| Crystal | Symmetry | Functional | Magnetisation [T] |
|---|---|---|---|
| tetragonal Fe2CoO4Rh | P4mm | ML-r2SCAN | 0.005 |
| orthorhombic Mn3Ir2 | Pmmm | ML-r²SCAN+rVV10 | 0.002 |
| hexagonal Co2HgPt | P63/mmc | ML-r2SCAN | 0.784 |
| Np2O2Br5 | Cmmm | ML-r²SCAN+rVV10 | 0.203 |